| Compound | Space group | Theory | Result |
|---|---|---|---|
| InTe3 | No. 129 | ML-r2SCAN+rVV10 | density of states at the Fermi energy 0.382 per eV per atom |
| TaAl2V8B9W12 | P-3 | ML-r2SCAN meta-GGA | Pugh ratio (K/G) 1.72 |
| NiZn4O5 | I-4 | ML-HSE06 hybrid DFT | predicted minimum vertical gap between the valence and conduction bands 2.17 eV |
| Pt3PdBa8 | No. 6 | ML-r2SCAN meta-GGA | bulk modulus (K) 17 GPa |